Predictions of a model fitted to DFT

crystal & space group & system & theory & result \\
\hline
ZnAl2As2Te & Pmn21 & temperature: 300 & ML-r²SCAN & mean lattice thermal conductivity with one isotope of each element at 300 K by the Boltzmann equation in r2SCAN 18.4 W/(m K) \\
P4Ir3RhSeS3 & Pbca & temperature: 300 & ML-r²SCAN & mean lattice thermal conductivity with one isotope of each element at 300 K by the Boltzmann equation in r2SCAN 27.5 W/(m K) \\
V2GaO5 & C2/c & absolute temperature 300 K & ML-r2SCAN+U & isotopically pure lattice thermal conductivity 3.9 W/(m K) \\
BaCaGe & Pnma & - & ML-r²SCAN & mean lattice thermal conductivity with one isotope of each element at 300 K by the Boltzmann equation in r2SCAN 1.54 W/(m K) \\
WSn3Re4Ga4S24 & P21/m & temperature: 300 & ML-r2SCAN+rVV10 & mean lattice thermal conductivity with one isotope of each element at 300 K by the Boltzmann equation in r2SCAN 4.3 W/(m K) \\
PtCa3S2 & P-3m1 & absolute temperature 300 K & ML-r²SCAN & isotopically pure lattice thermal conductivity 4.1 W/(m K) \\
Zn5Sr6AsCN10 & P-1 & - & ML-r²SCAN & mean lattice thermal conductivity with one isotope of each element at 300 K by the Boltzmann equation in r2SCAN 1.73 W/(m K) \\
MnLa2LiSe5 & Pm & absolute temperature 300 K & ML-r²SCAN & isotopically pure lattice thermal conductivity 1.03 W/(m K) \\
Zn2ZrF8 & C2/m & at 300 K & ML-r²SCAN & isotopically pure lattice thermal conductivity 2.42 W/(m K) \\
Cu6Ta3SbO16 & C2 & absolute temperature 300 K & ML-r²SCAN & isotopically pure lattice thermal conductivity 3.6 W/(m K) \\
Th2LaCs2Te2As9 & P-1 & temperature: 300 & ML-r2SCAN+rVV10 & mean lattice thermal conductivity with one isotope of each element at 300 K by the Boltzmann equation in r2SCAN 0.96 W/(m K) \\
SiSnP2O8 & P21/c & absolute temperature 300 K & ML-r²SCAN & isotopically pure lattice thermal conductivity 2.17 W/(m K) \\